Neural-network predictions for real and hypothetical materials (not calculations)

With ML-r²SCAN+rVV10 with HSE06 band edges, we obtain for Fm-3m ScS(100) on I4/mmm Bi2O2Se(103) (remark: this method failed a lab check) a Schottky barrier to the conduction band of -0.76 eV. With ML-r²SCAN with HSE06's shift, we obtain for amorphous hafnium-germanium-selenium (63 at.% Hf, 13 at.% Ge and 24 at.% Se) (remark: a learned potential made the glass; this method failed a lab check) an estimated Tauc gap of 2.67 eV. With ML-r²SCAN with HSE06 band edges, we obtain for Zn vacancy in MgZn2As2 (space group P-3m1) (in the growth that favours it most) (remark: further charges may be stable) a formation energy with the Fermi level at midgap of 0.03 eV. Calculations on a (0001)-oriented PbTaO2 surface (space group P6_3/mmc, No. 194) with ML-r²SCAN yield a workfunction of 3.43 eV. With ML-r²SCAN, we obtain for YNb2O5N (space group P31c, No. 159) a B0 of 175 GPa. Calculations on Ta4Nb3Te5PdW3 (space group R3m, No. 160) with ML-r²SCAN yield a B0 of 86 GPa. Calculations on Ba3Al2GaF15 (space group P21/c) with ML-r²SCAN yield an εs of 8.5. With ML-r²SCAN, we obtain for CdZnTe2(001) contacted by ScCo an interfacial energy γ of 0.11 J m⁻². Calculations on La5Mg3In7Au2 (space group C2/m, No. 12) with ML-r²SCAN yield a Drude plasma frequency of 2.36 eV. With ML-r²SCAN, we obtain for MgIn4O7 (space group Cmcm, No. 63) (at 300 K) a kL (no isotope scattering) of 7.8 W m⁻¹ K⁻¹. Calculations on Bi(0001) on CaSnO3(001) (orthorhombic perovskite structure) with ML-r²SCAN+rVV10 with HSE06 band edges yield a Schottky barrier to the conduction band of 0.85 eV. Calculations on the Sb2Te3(0001) [R-3m]/RbDySe2(10-14) [R-3m] interface with ML-r²SCAN+rVV10 with HSE06 band edges (remark: 4f levels left out) yield a valence band offset ΔEv (positive if lower in RbDySe2) of 0.27 eV. Calculations on the In0.625Al0.375As–In0.875Al0.125P heterointerface on GaAs(001) with ML-HSE06+SOC (remark: this method failed a lab check) yield a valence band offset ΔEv (positive if lower in In0.875Al0.125P) of 0.44 eV. Calculations on Sn(100) on KCl(110) (rock salt structure) with ML-r²SCAN+rVV10 with HSE06 band edges yield a Schottky barrier to the conduction band of 2.94 eV. Calculations on a (101)-oriented Y2TmCu6Ge6 surface (space group Fmmm, No. 69) with ML-r²SCAN yield a workfunction of 4.19 eV. With ML-r²SCAN+rVV10 with HSE06 band edges, we obtain for YSi2(101) [I4_1/amd] on a BiS2(110) [C2/m] substrate (remark: this method failed a lab check) a Schottky barrier to the conduction band of 0.32 eV.